Machine-learning estimates, not calculations

- film of cubic NbIr$_3$ (100) on orthorhombic SrNbO$_3$ (010): ML-predicted r²SCAN+rVV10 work of separation per unit area 3.96 J m⁻²
- film of cubic YbIn (111) on tetragonal MgF$_2$ (101): ML-predicted r²SCAN+rVV10 (remark: this method failed a lab check: work of separation) work of separation per unit area 0.83 J m⁻²
- film of orthorhombic SrSn (001) on hexagonal Ta$_2$GaC (0001): ML-predicted r²SCAN+rVV10 work of separation per unit area 2.12 J m⁻²
- film of cubic PdCu$_3$ (100) on tetragonal Pa (101): ML-predicted r²SCAN+rVV10 work of separation per unit area 3.96 J m⁻²
- film of cubic SrPd$_2$ (111) on cubic ScPd$_3$ (111): ML-predicted r²SCAN+rVV10 work of separation per unit area 2.53 J m⁻²
- P63/mmc Ti3AlC2(0001) on F-43m AlAs(111)A: ML-predicted r²SCAN+rVV10 (remark: this method failed a lab check: work of separation) work of separation per unit area 3.05 J m⁻²
- film of W (111) [Im-3m] on cubic LaRu$_2$ (111): ML-predicted r²SCAN+rVV10 work of separation per unit area 3.98 J m⁻²
- film of cubic CaF$_2$ (111) on tetragonal CaO$_2$ (001): ML-predicted r²SCAN+rVV10 work of separation per unit area 0.53 J m⁻²
- film of cubic Sc$_3$InN (110) on hexagonal Mg (10-11): ML-predicted r²SCAN+rVV10 work of separation per unit area 1.61 J m⁻²
- film of rhombohedral HgIn (11-20) on monoclinic AlNbO$_4$ (001): ML-predicted r²SCAN+rVV10 (remark: this method failed a lab check: work of separation) work of separation per unit area 0.4 J m⁻²
- film of orthorhombic Ag$_3$PS$_4$ (100) on tetragonal ZnSnP$_2$ (110): ML-predicted r²SCAN+rVV10 work of separation per unit area 0.6 J m⁻²
- I4/mcm Co2B(101) on Cmcm NiB(110): ML-predicted r²SCAN+rVV10 work of separation per unit area 4.32 J m⁻²